{"formula": "Sr2PdWO6 (011)", "sg": "P2_1/c, #14", "xc": "ML-r²SCAN", "surface formation energy [J/m^2]": 0.9}
{"formula": "NiPd", "sg": "P4/nmm", "case": "(102) surface", "xc": "ML-r²SCAN", "electron work function [eV]": 4.8}
{"formula": "GeH2", "sg": "Pa-3", "xc": "ML-r²SCAN", "average LTC at 300 K excluding isotope scattering, from r2SCAN Boltzmann transport calculations [W m-1 K-1]": 4}
{"formula": "Tl2HfSe3", "sg": "P2_1/m, #11", "case": "substitutional gallium impurity at the hafnium site (Ga(Hf)), in the growth that favours it most", "xc": "ML-r²SCAN+rVV10 with HSE06 band edges", "remark": "further charges may be stable", "energy of defect formation with the Fermi level at the gap centre [eV]": 0.1}